Q: What does ML-r2SCAN with HSE06 band edges give for a TiCu₂Al/O-terminated diamond(110) stack (remark: this method failed a lab check)?
A: The n-type barrier height is 3.3 eV.

Task: estimate the ML-r2SCAN with HSE06 band edges result for a Fe₅Si₃/Si(001) stack, with B segregation (remark: this method failed a lab check).
Answer: n-type barrier height 0.6 eV

Q: What does ML-r2SCAN with HSE06 band edges give for PtTe on AlGaN2(10-10) (remark: this method failed a lab check)?
A: The n-type barrier height is 2.2 eV.

Task: estimate the ML-r2SCAN with HSE06 band edges result for a ZrZn₂/BP(110) stack (remark: this method failed a lab check).
Answer: n-type barrier height 1.3 eV

Task: estimate the ML-r2SCAN with HSE06 band edges result for a ZrZn/AlGaAs₂(001) stack (remark: this method failed a lab check).
Answer: n-type barrier height 0.8 eV

Task: estimate the ML-r2SCAN with HSE06 band edges result for a NbRh/AlGaSb₂(001) stack (remark: this method failed a lab check).
Answer: n-type barrier height 0.5 eV

Task: estimate the ML-r2SCAN with HSE06 band edges result for a La₄Rh₃/Si(110) stack (remark: this method failed a lab check).
Answer: n-type barrier height 0.4 eV

Task: estimate the ML-r2SCAN with HSE06 band edges result for a ScPt₃/InGaP₂(001) stack (remark: this method failed a lab check).
Answer: n-type barrier height 0.7 eV